Estimates, from a fitted model

Columns: ML-estimated highest phonon frequency [cm⁻¹]; ML-estimated formation enthalpy [eV/atom]; ML-estimated rigidity [GPa]; ML-estimated bulk modulus B [GPa]; ML-estimated temperature of fusion [K]
Mn0.96Ru0.04Ge, 290 -0.17 65 111 1209
Cr3YN4O12, 1300 -1.4 34.2 62 989
BiLi5O4 (space group Pmmn), 680 -1.9 39.9 58 1234
PrLiS2, 320 -2.1 31.4 53 1694
MnSbPb2O6, 700 -1.6 55 121 1487
Rb6MnCl8, 190 -2.1 9.0 18.8 836
Ni6Fe3BeH20, 1900 -0.03 53 104 824
OsCrO4, 770 -1.6 102 208 1776
LiKN2, 1400 -0.21 17.8 27.8 721
Li2Fe2H8C4Cl2O13, 3100 -1.3 18.1 37.2 655
K0.7Cs1.184Ni0.0384O, 350 -1.2 7.4 21.6 809
CdK4B3As5, 1000 -0.27 10.9 21.7 934
TaRbSi3O9, 1200 -3.0 46.9 78 1717
Ba2AgBi3, 120 -0.75 20.5 35.6 1121
BaGd2MnZnO7, 670 -2.9 67 140 1814
V0.87Ni0.8Ru0.2Sb (space group F-43m), 290 -0.28 50.1 125 1374
Co1.1Al1.9O4, 750 -2.8 100 217 2236
PdPtEr, 230 -1.0 60 158 1980
Li1.51Mn3Ni1.49O8, 680 -1.9 69 139 1510
ZnNb2Ca3O9, 810 -3.0 66 146 1928
Co3YB4O12, 1300 -2.3 74 185 1556
LiBr0.18Cl0.82, 240 -2.1 19.8 32.4 844
SrBa2TeO6, 750 -2.7 50 111 2292
As3Ge7, 270 -0.01 36.0 49.2 798
Pt2MnO6 (space group P4_2/mnm), 760 -1.0 96 226 1613
K2Cr1.8Mo0.2AsHO10, 1400 -1.8 13.8 25.2 743
V4Sr2H6O4F, 1700 -1.6 47.3 77 1360
LuRhGe3, 270 -0.67 43.1 112 1372
Fe3Si0.92Ge0.08 (space group Fm-3m), 340 -0.21 84 168 1627
NiTbH3SeO7, 2200 -1.7 33.4 71 1042
GaH3O3, 3200 -1.5 38.0 61 780
CaGe2Hg2, 210 -0.30 22.3 55 862